Within ML-r2SCAN+rVV10 with HSE06 band edges, Ru(0001) deposited on diamond-structured C(110) is found to have an electron Schottky barrier of 4.21 eV.

the β-AlGaO3/β-(Al0.75Ga0.25)2O3 heterojunction (substrate: β-In0.75Ga1.25O3(001)) was studied in an ML model of a dielectric-dependent hybrid + SOC (remark: this method failed a lab check), where its electron barrier from β-AlGaO3 into β-Al1.5Ga0.5O3 equals 0.35 eV.

Within ML-r2SCAN+rVV10 with HSE06 band edges, the cubic ScSe(100)/cubic La2Hf2O7(110) contact (remark: this method failed a lab check) is found to have an electron Schottky barrier of 1.33 eV.

Within ML-r2SCAN+U, triclinic C2FeMn3MoO12 [P1] (absolute temperature 300 K) is found to have a monoisotopic lattice thermal conductivity of 2.39 W/(m K).